Surrogate-model predictions

Task: estimate the surrogate HSE06 result for the interstitial N atom with charge 0 in BAs (zinc-blende).
Answer: rate-limiting migration barrier 1.55 eV

Q: What does ML-predicted r2SCAN give for vacancy-assisted I on O sites (with V_O) in charge state +1 in HfSiO4 [I41/amd] (zircon-type)?
A: The long-range migration barrier is 4.41 eV.

Q: What does ML-predicted HSE06 give for interstitial Pt atoms [0] in rhombohedral YOF?
A: The diffusion barrier is 1.57 eV.

Q: What does ML-estimated r2SCAN give for Sn migration by the vacancy mechanism in TiN [Fm-3m] (rock-salt, on N's site, paired with a vacancy of N)?
A: The activation energy for migration is 4.01 eV.

Q: What does ML-predicted HSE06 give for the Ru interstitial in charge state +2 in Cu2O [Pn-3m] (cuprite)?
A: The energy barrier for diffusion (excluding formation) is 1.38 eV.

Q: What does ML-predicted HSE06 give for Fe interstitial in the 0 charge state in GeO2 (rutile)?
A: The migration barrier is 0.37 eV.

Task: estimate the surrogate r2SCAN result for Re_int with charge 0 in silicon.
Answer: migration barrier 1.41 eV

Q: What does ML-predicted r2SCAN give for the +3 state of mobile interstitial Pd in HfO2 [P21/c] (monoclinic)?
A: The migration barrier is 3.53 eV.

Task: estimate the estimated r2SCAN result for substitutional Be on the Zn sublattice diffusing with a Zn vacancy with charge -2 in zinc-blende ZnSe.
Answer: migration enthalpy 1.49 eV

Q: What does surrogate r2SCAN give for Re_Zn + V_Zn complex with charge -2 in ZnS [F-43m] (zinc-blende)?
A: The migration barrier is 1.7 eV.

Q: What does estimated r2SCAN give for interstitial Ru carrying total charge 0 in GaP [F-43m] (zinc-blende)?
A: The kinetic barrier to long-range diffusion is 0.89 eV.

Q: What does estimated r2SCAN give for N interstitial with charge +3 in ZnO [P63mc] (wurtzite)?
A: The migration barrier is 1.23 eV.

Task: estimate the estimated r2SCAN result for the Ru interstitial in the 0 charge state in CdTe (zinc-blende).
Answer: kinetic barrier to long-range diffusion 0.78 eV

Task: estimate the ML-estimated r2SCAN result for diffusing Zr interstitials in the +2 charge state in rhombohedral LaAlO3.
Answer: diffusion barrier 1.85 eV

Q: What does surrogate HSE06 give for interstitially diffusing In in charge state +3 in Si3N4 [P63/m] (β-phase)?
A: The energy barrier for diffusion (excluding formation) is 0.19 eV.

Task: estimate the surrogate r2SCAN result for In(Ni) diffusing via V(Ni) in NiSi [Pnma] (orthorhombic).
Answer: migration barrier 2.62 eV